# Learned estimates of DFT results for possibly hypothetical materials (not calculations)

## rhombohedral LiRuO$_{3}$ [#161]
ML-r²SCAN shifted to the HSE06 gap results
n$_{∞}$: 3.45

## IBSe3O9 [P21/c]
ML-r²SCAN shifted to the HSE06 gap results
n$_{∞}$: 1.93

## ZnInHfN3 [Cmc21]
ML-r²SCAN shifted to the HSE06 gap results
n$_{∞}$: 2.50

## Pb2ZrTiO6 [Pm]
ML-r²SCAN shifted to the HSE06 gap + spin-orbit coupling results
n$_{∞}$: 2.37

## monoclinic NaNbS$_{6}$ [#9]
ML-r²SCAN shifted to the HSE06 gap results
n$_{∞}$: 2.52

## triclinic MnW$_{2}$F$_{12}$ [#2]
ML-r²SCAN+U+rVV10 shifted to the HSE06 gap results
n$_{∞}$: 1.64

## trigonal Rb$_{3}$SBrI$_{6}$ [#156]
ML-r²SCAN+rVV10 shifted to the HSE06 gap results
n$_{∞}$: 2.21

## LaAuZnP2 [P3m1]
ML-r²SCAN shifted to the HSE06 gap results
n$_{∞}$: 4.31

## tetragonal K$_{2}$LiCoF$_{6}$ [#123]
ML-r²SCAN+U shifted to the HSE06 gap results
n$_{∞}$: 1.505

## monoclinic CsYCu$_{2}$OI$_{4}$ [#10]
ML-r²SCAN shifted to the HSE06 gap results
n$_{∞}$: 2.07

## defect chalcopyrite HgAl$_{2}$S$_{4}$
ML-r²SCAN+rVV10 shifted to the HSE06 gap results
n$_{∞}$: 2.29

## rhombohedral Sr$_{2}$SBr$_{2}$ [#166]
ML-r²SCAN+rVV10 shifted to the HSE06 gap results
n$_{∞}$: 1.86

## orthorhombic Na$_{4}$La$_{3}$Ga$_{3}$BiSe$_{12}$ [#35]
ML-r²SCAN+rVV10 shifted to the HSE06 gap results
n$_{∞}$: 2.58

## tetragonal CsSeF$_{4}$ [#140]
ML-r²SCAN shifted to the HSE06 gap results
n$_{∞}$: 1.550

## orthorhombic Ba$_{4}$Y$_{3}$InF$_{20}$ [#38]
ML-r²SCAN shifted to the HSE06 gap results
n$_{∞}$: 1.531

## LiMgBi [F-43m]
ML-r²SCAN+rVV10 shifted to the HSE06 gap results
n$_{∞}$: 3.17

## PuPb2Se2S4O24 [C2/m]
ML-r²SCAN+U+rVV10 shifted to the HSE06 gap results
n$_{∞}$: 1.77

## C8H16N2O12Se2V2 [P-1]
ML-r²SCAN+rVV10 shifted to the HSE06 gap results
n$_{∞}$: 1.82

## trigonal La$_{3}$Ti$_{2}$NbO$_{11}$ [#156]
ML-r²SCAN shifted to the HSE06 gap results
n$_{∞}$: 2.20

## monoclinic RbBaMnCl$_{5}$ [#15]
ML-r²SCAN+U+rVV10 shifted to the HSE06 gap results
n$_{∞}$: 1.62

## rhombohedral CuHTaO$_{4}$ [#148]
ML-r²SCAN shifted to the HSE06 gap results
n$_{∞}$: 1.90

## tetragonal Lu$_{2}$OCl$_{4}$ [#84]
ML-r²SCAN shifted to the HSE06 gap + spin-orbit coupling results
n$_{∞}$: 1.86

## orthorhombic Be$_{2}$Zn$_{2}$In$_{2}$Te$_{7}$ [#33]
ML-r²SCAN shifted to the HSE06 gap results
n$_{∞}$: 2.82

## monoclinic Cs$_{2}$ScHfO$_{3}$N [#11]
ML-r²SCAN+rVV10 shifted to the HSE06 gap results
n$_{∞}$: 2.00